ML-r2SCAN+rVV10 gives a Zn (0001) coating on Pb-terminated PbTiO3 (100) (remark: this method failed a lab check) a work of separation of 0.58 J/m². ML-r2SCAN+rVV10 gives a TiN (001) coating on V2C (111) (remark: this method failed a lab check) a work of separation of 2.98 J/m². ML-r2SCAN+rVV10 predicts that V(110) on CaTiO3(100) (orthorhombic perovskite structure) (remark: this method failed a lab check) has a work of separation of 2.62 J/m². ML-r2SCAN+rVV10 predicts that a Cu3Au (111) coating on LaInO3 (010) (remark: this method failed a lab check) has a work of separation of 1.88 J/m². ML-r2SCAN+rVV10 predicts that Tl(0001) on NaTaO3(010) (orthorhombic perovskite structure) (remark: this method failed a lab check) has a work of separation of 0.40 J/m². ML-r2SCAN+rVV10 predicts that Re(0001) on SiO2(0001) (quartz structure) (remark: this method failed a lab check) has a work of separation of 0.33 J/m². ML-r2SCAN+rVV10 gives a Pt3Sn (111) coating on W-terminated WC (0001) (remark: this method failed a lab check) a work of separation of 4.68 J/m². ML-r2SCAN+rVV10 gives a Cu3Au (111) coating on Sc2O3 (110) (remark: this method failed a lab check) a work of separation of 1.02 J/m². ML-r2SCAN+rVV10 gives Pt(001) on Al-ended Ti2AlN(0001) (211 MAX structure) (remark: this method failed a lab check) a work of separation of 5.35 J/m². ML-r2SCAN+rVV10 gives a Cr (110) coating on YOF (0001) (remark: this method failed a lab check) a work of separation of 0.63 J/m². ML-r2SCAN+rVV10 gives Mg(0001) on WO3(010) (monoclinic tungsten trioxide structure) (remark: this method failed a lab check) a work of separation of 2.16 J/m². ML-r2SCAN+rVV10 predicts that a Pt (001) coating on CoSi2 (111) (remark: this method failed a lab check) has a work of separation of 4.64 J/m². ML-r2SCAN+rVV10 gives a Pb (111) coating on CaSnO3 (001) (remark: this method failed a lab check) a work of separation of 0.73 J/m². ML-r2SCAN+rVV10 gives a Pd (111) coating on ThO2 (111) (remark: this method failed a lab check) a work of separation of 1.33 J/m². ML-r2SCAN+rVV10 predicts that Al3Sc(111) on YOF(0001) (rhombohedral oxyfluoride structure) (remark: this method failed a lab check) has a work of separation of 0.43 J/m². ML-r2SCAN+rVV10 predicts that a CuPd (110) coating on Mo-terminated Mo2B (001) (remark: this method failed a lab check) has a work of separation of 4.53 J/m². ML-r2SCAN+rVV10 predicts that a Li (110) coating on LiTaO3 (11−20) (remark: this method failed a lab check) has a work of separation of 1.52 J/m². ML-r2SCAN+rVV10 gives NiAl(110) on In2O3(0001) (corundum structure) (remark: this method failed a lab check) a work of separation of 1.55 J/m². ML-r2SCAN+rVV10 gives a Ga (010) coating on rutile-structured GeO2 (100) (remark: this method failed a lab check) a work of separation of 0.85 J/m². ML-r2SCAN+rVV10 gives CuPd(110) on Pd-ended PdCoO2(0001) (delafossite structure) (remark: this method failed a lab check) a work of separation of 4.13 J/m². ML-r2SCAN+rVV10 gives a Na (110) coating on NaCl (001) (remark: this method failed a lab check) a work of separation of 0.19 J/m². ML-r2SCAN+rVV10 predicts that Ag(001) on Al-ended LiAlO2(101) (γ-LiAlO2 structure) (remark: this method failed a lab check) has a work of separation of 0.97 J/m². ML-r2SCAN+rVV10 gives a W (110) coating on diamond-structured C (111) (remark: this method failed a lab check) a work of separation of 2.99 J/m². ML-r2SCAN+rVV10 predicts that a Sb (0001) coating on Ni2Si (101) (remark: this method failed a lab check) has a work of separation of 1.44 J/m².